Estimated by a model fitted to DFT

CdTe in F-43m, Y_i in the +3 charge state, zinc-blende by surrogate r2SCAN → hopping barrier for long-range diffusion 1.19 eV
SiC, Mn_Si bound to a nearest-neighbour Si vacancy in charge state +1, 4H by ML-predicted r2SCAN → diffusion barrier 5.31 eV
Al2O3, W interstitial in the +1 charge state, corundum by ML-r2SCAN → long-range migration barrier 2.9 eV
wurtzite AlN, diffusing Ti interstitials carrying total charge 0 by surrogate r2SCAN → migration barrier 2.15 eV
β-Ga2O3, Na_Ga bound to a nearest-neighbour Ga vacancy, q = -5 by surrogate r2SCAN → long-range migration barrier 1.9 eV
Y3Al5O12 in Ia-3d, vanadium migration by the interstitial mechanism, garnet, charge 0 by ML-estimated r2SCAN → migration barrier 0.77 eV
Si in Fd-3m, Ni(i) carrying total charge +2, diamond-cubic by estimated r2SCAN → migration barrier 0.5 eV
ZnO, Co on interstitial sites carrying total charge +1, wurtzite by ML-r2SCAN → migration barrier 0.81 eV
CaF2 in Fm-3m, Zr_Ca with a neighbouring V_Ca, q = 0, fluorite-type by ML-estimated r2SCAN → kinetic barrier to long-range diffusion 2.92 eV
TiO2, interstitially diffusing Co carrying total charge 0, rutile by ML-estimated r2SCAN → diffusion barrier 0.5 eV
zinc-blende ZnSe, vacancy-mediated Si_Zn (V_Zn partner) [0] by ML-r2SCAN → migration energy 1.93 eV
C in Fd-3m, Cd interstitial [+1], diamond-cubic by ML-predicted r2SCAN → rate-limiting migration barrier 2.14 eV
LaAlO3 in R-3c, S migration by the interstitial mechanism, rhombohedral, charge -2 by surrogate HSE06 → migration barrier 1.23 eV